formula & theory & remark & gate electrode EWF [eV] \\
\hline
a-Al$_{2}$O$_{3}$ with a NiSi metal gate & ML-DFT-r2SCAN & a learned potential made the glass; this method failed a lab check & 4.32 \\